Output of a DFT surrogate.

When ScS(100) [Fm-3m] deposited on GaBO3(10-11) [R-3c] is calculated with ML-r²SCAN+rVV10 with HSE06 band edges (remark: this method failed a lab check), the electron barrier is 1.26 eV.

When Ga10Sb4Te86 glass is calculated with ML-r²SCAN+D3 (remark: a learned potential made the glass), the estimated gap without tail states is 0.86 eV.

We ran ML-r²SCAN+D3 on Ge5Si11Sb84 glass (remark: a learned potential made the glass) and found that its estimated gap without tail states is 1.10 eV.

When Ta2UBe4 (Immm) is calculated with ML-r2SCAN meta-GGA, the bulk modulus is 143 GPa.

We ran ML-r²SCAN with HSE06 band edges on the BeTe(001)/Ta3B4 interface (remark: this method failed a lab check) and found that its electron barrier is 1.97 eV.

We ran ML-r2SCAN meta-GGA on the (011) surface of PaTa2B3S12 (C2/c) and found that its ionization energy is 6.13 eV.

When trigonal Mg2CaP2 (P-3m1, #164) is calculated with ML-r²SCAN+rVV10, without spin-orbit coupling, over all directions, the electron effective mass is 0.41 electron masses.

When P63/mmc Zn(0001) on Pm-3m BaSnO3(110) is calculated with ML-r²SCAN+rVV10 (remark: this method failed a lab check), the work of separation is 0.97 J/m².

We ran an ML model of a dielectric-dependent hybrid+SOC on the Y0.5Bi0.5ScO3/K0.5Na0.5TaO3 interface on a (001) KNbO3 substrate (remark: this method failed a lab check) and found that its electron barrier from the first layer into the second is -1.28 eV.

When 50.6SiO2·34.5GeO2·14.9P2O5 glass is calculated with ML-r²SCAN+rVV10 (remark: a learned potential made the glass), the density is 2.79 g/cm³.

When K3Sr2PtO6 (C2/m) is calculated with ML-r2SCAN meta-GGA, the estimated band gap is 0.00 eV.

When the (001) face of tetragonal Cd4Nb2Dy (I4/mmm, #139) is calculated with ML-r2SCAN meta-GGA, the surface energy is 1.14 J/m².